The numbers that follow are not calculations or measurements: all are machine-learned estimates of what the specified method would give. Some random noise has been added.

We consider the Cl interstitial at the interface that Si(001) forms with PdGe (remark: an idealized interface), for which the ML-estimated r2SCAN interface segregation energy (lowest-energy interface site minus semiconductor bulk site) is -1.6 eV.
Checked the ML-estimated HSE06 pair stabilization energy (energy saved by combining two neutral defects into a neutral complex) for one Zr atom in an interstitial position directly beside F at an interstitial site in TiO2 (P42/mnm) and got 3.61 eV.
Our ML-estimated r2SCAN estimate of the relaxed film-substrate work of separation for a film of Co(0001) on Ta2O5(100) (B-type pentoxide structure) with S at a coverage of 0.13 ML at the interface (remark: not checked against measurements) is 0.3 J/m².
For the nearest-neighbour configuration of As at a site normally held by O and substitutional Cl on the O site in HfSiO4, ML-estimated HSE06 gives the pair binding energy (neutral charge states, negative if unbound) as 3.6 eV.
According to ML-estimated r2SCAN, the impurity-modified work of separation for Cu(111) on Fe2P-type Pd2Si(0001) with 11.1 F atoms per square nanometre between them (remark: not checked against measurements) equals about 0.4 J/m2.
Evaluating the segregation energy for substitutional Be where Pt2Ge (Fe2P type) meets Si(001) (remark: an idealized interface) with ML-estimated r2SCAN gives about -2.7 eV.
System: the La(001)/Hf-ended orthorhombic perovskite-type SrHfO3(101) interface after the addition of F impurities at 3.8e14 cm⁻² (remark: not checked against measurements); functional: ML-estimated r2SCAN; relaxed work of separation: about 1.2 J/m2.
The neutral complex binding energy for Ge (Fd-3m) with Pt on the Ge sublattice sitting right next to one W atom in place of a host Ge atom, according to ML-estimated HSE06, is 0.76 eV.
Property: pairing energy (isolated neutral defects minus neutral pair, positive if bound); system: P substituting for O and an extra Na atom between lattice sites on neighbouring sites in rock-salt MgO; ML-estimated HSE06 value: 5.48 eV.
Within the ML-estimated HSE06 approximation, the interstitial binding energy (relative to the existing neutral cluster and a distant neutral interstitial, positive if bound) for one Au atom in an interstitial position trapped by a single Be3V defect in Ge (Fd-3m) takes the value 4.56 eV.
According to ML-estimated r2SCAN, the best-site segregation energy (interface minus semiconductor interior) for a single Mo interstitial at the buried interface of FeCo2Si (Heusler type)-covered Si(110) (remark: an idealized interface) equals -2.4 eV.
For the nearest-neighbour pair of an added B atom on top of the layer and an added Fe atom on top of the layer in monolayer MoTe2, the ML-estimated HSE06 neutral-pair binding energy (positive when the pair is more stable than its separate neutral parts) is -0.2 eV.
As for a single O interstitial in the interfacial region of CaGe (CrB type)/Si(110) (remark: an idealized interface), the interfacial dopant segregation energy with ML-estimated r2SCAN comes out at -2.30 eV.
At the ML-estimated r2SCAN level, the best-site segregation energy for one P atom in place of a host Si atom where Ni3Ge meets Si(110) (remark: an idealized interface) is about -0.8 eV.
